Estimated by a model fitted to DFT

Formula, Case, Method, "Complex binding energy, F_O(+1) + Lu_Hf(0) → F_O–Lu_Hf(+1) [eV]"
polar orthorhombic HfO2, F on O's site next to Lu on Hf's site, ML-HSE06, 0.24